Machine-learning estimates, not calculations

Q: What does ML-predicted HSE06 give for a copper interstitial beside an oxygen vacancy in rock-salt MgO (remark: shallow levels aren't counted)?
A: The transition level for +1/0 relative to the VBM is 5.97 eV.

Q: What does ML-estimated r2SCAN give for the Sn_Si-V_Si pair in the +2 charge state in 3C-SiC?
A: The migration energy is 5.99 eV.

Task: estimate the ML-predicted HSE06 result for a Li atom occupying a Hf site beside substitutional As on the O sublattice in baddeleyite-type HfO2 (remark: shallow levels aren't counted).
Answer: -2/-3 level relative to the VBM 3.51 eV

Task: estimate the ML-HSE06 result for a complex of an Y_Ga substitution and a H interstitial in wurtzite GaN.
Answer: binding energy evaluated at the valence band's top 0.54 eV

Task: estimate the ML-HSE06 result for a lanthanum atom occupying a hafnium site beside gallium in place of one hafnium atom in HfSiO4 (I41/amd) (remark: shallow levels aren't counted).
Answer: location of ε(-1/-2) above the valence band edge 1.22 eV

Q: What does surrogate HSE06 give for bromine replacing a silicon atom paired with an extra, interstitial beryllium atom in Si-I?
A: The fixed-charge binding energy (q = +2) is 1.04 eV.

Q: What does estimated HSE06 give for a Bi atom occupying a C site next to substitutional Sb on the C sublattice in diamond (C)?
A: The binding energy associated with Bi_C(+1) + Sb_C(+1) → Bi_C–Sb_C(+2) is -3.12 eV.

Task: estimate the estimated HSE06 result for the Sc-on-Ge substitution paired with an extra Fe atom between lattice sites at nearest-neighbour distance in hexagonal GeO2 (remark: shallow levels aren't counted).
Answer: transition level above valence band (+1/0) 3.06 eV

Task: estimate the surrogate HSE06 result for a C interstitial beside a N atom occupying an O site in alpha-Al2O3.
Answer: binding energy for N_O(0) + C_i(+1) → N_O–C_i(+1) 2.82 eV

Q: What does ML-r2SCAN give for the +6 state of the interstitial Se atom in SrTiO3 (tetragonal)?
A: The energy barrier for diffusion (excluding formation) is 2.59 eV.

Task: estimate the surrogate HSE06 result for Se on the O sublattice as a nearest neighbour of Be on the Zn sublattice in wurtzite ZnO (remark: shallow levels aren't counted).
Answer: transition level above valence band (+1/0) 0.48 eV

Q: What does ML-HSE06 give for Be on Si's site next to interstitial H in α-quartz SiO2?
A: The binding energy (positive if they attract) (Be_Si(-2) + H_i(+1) → Be_Si–H_i(-1)) is 3.97 eV.